Approximate values: calculated results with some random noise added.

Approximate r2SCAN meta-GGA | Bi in place of As or P at the interface of In0.5Ga0.5P on GaAs(001) (1.56×10¹⁴ per cm²) | segregation energy E_seg from the GaAs interior | 0.00 eV
For a system consisting of nitrogen occupying Ge or Si lattice sites at the interface of germanium on (111)-oriented silicon (1.95 × 10¹⁴ atoms per square centimeter) (remark: another sort of site lies lower), the approximate r2SCAN meta-GGA interface segregation energy E_seg with respect to bulk Si is -0.14 eV.
In the approximate HSE06 hybrid DFT description of an interfacial S_Ge or S_Si defect in the Si0.5Ge0.5/Si(111) heterostructure (1.95 × 10¹⁴ atoms per square centimeter) (remark: the alloy is an ordered stand-in), the interface segregation energy E_seg with respect to bulk Si is -0.10 eV.
Next is a substitutional Si impurity (Al or Ga site) at the Al0.5Ga0.5As/GaAs(001) interface (0.78 × 10¹⁴ atoms per square centimeter), where approximate r2SCAN meta-GGA puts the segregation energy E_seg from the Al0.5Ga0.5As interior at 0.0 eV.
If approximate HSE06 hybrid DFT is used for Sb in place of As at the interface of Al0.25Ga0.75As on GaAs(001) (1.56×10¹⁴ per cm²), the resulting segregation energy E_seg from the GaAs interior is 0.0 eV.
Question: For Si substituting for Ge at the interface between GaAs and the Ge(001) substrate (1.55 × 10¹⁴ atoms per square centimeter), what is the interface segregation energy E_seg with respect to bulk Ge in approximate HSE06 hybrid DFT? Answer: -0.01 eV.
Density functional theory with approximate HSE06 hybrid DFT puts the interface segregation energy E_seg with respect to bulk Ge for Te in place of Ge at the interface of GaAs on Ge(001) (1.55×10¹⁴ per cm²) at about -0.2 eV.
For Si in place of Al or Ga at the interface of AlN on GaN(0001) (2.85×10¹⁴ per cm²), the approximate HSE06 hybrid DFT segregation energy E_seg from the GaN interior is about 0.22 eV.
Within the approximate HSE06 hybrid DFT approximation, the segregation energy E_seg from the Al0.5Ga0.5As interior for a substitutional Si impurity (Al or Ga site) at the Al0.5Ga0.5As/GaAs(001) interface (1.56 × 10¹⁴ atoms per square centimeter) takes the value about 0.00 eV.
The entry for an interfacial Te_Ge or Te_Si defect in the Si0.5Ge0.5/Si(110) heterostructure (0.6 × 10¹⁴ atoms per square centimeter) (remark: the alloy is an ordered stand-in) records the approximate r2SCAN meta-GGA segregation energy E_seg from the Si0.5Ge0.5 interior as 0.0 eV.
The segregation energy E_seg from the Si0.75Ge0.25 interior that approximate r2SCAN meta-GGA assigns to substitutional Se on Ge or Si sites at the Si/Si0.75Ge0.25(001) heterointerface (1.66 × 10¹⁴ atoms per square centimeter) (remark: the alloy is an ordered stand-in) is about 0.00 eV.
For Bi in place of As at the interface of Al0.25Ga0.75As on GaAs(001) (1.56×10¹⁴ per cm²), the approximate HSE06 hybrid DFT segregation energy E_seg from the Al0.25Ga0.75As interior is about -0.08 eV.
In this work, the segregation energy E_seg from the Al0.5Ga0.5As interior for the Al0.5Ga0.5As/GaAs(001) heterostructure with an interfacial As atom replaced by Sb (0.78 × 10¹⁴ atoms per square centimeter) at the approximate r2SCAN meta-GGA level is about -0.15 eV.
Next is Pb substituting for Ge at the interface between GaAs and the Ge(110) substrate (1.46 × 10¹⁴ atoms per square centimeter), where approximate r2SCAN meta-GGA puts the interface segregation energy E_seg with respect to bulk Ge at -0.1 eV.
The approximate r2SCAN meta-GGA data give the interface segregation energy E_seg with respect to bulk Ge for Cu_i at the Ge/Si(110) heterointerface (0.8 × 10¹⁴ atoms per square centimeter) (remark: another sort of site lies lower) as about -0.43 eV.
With approximate r2SCAN meta-GGA, the interface segregation energy E_seg with respect to bulk Ge for Pb in place of Ge or Si at the interface of Ge on Si(111) (1.95×10¹⁴ per cm²) is -0.1 eV.
Approximate HSE06 hybrid DFT | O_i at the Si0.75Ge0.25/Si(001) heterointerface (1.69 × 10¹⁴ atoms per square centimeter) (remark: the alloy is an ordered stand-in; a nearly equal site gives another shift) | segregation energy E_seg from the Si0.75Ge0.25 interior | about 0.0 eV
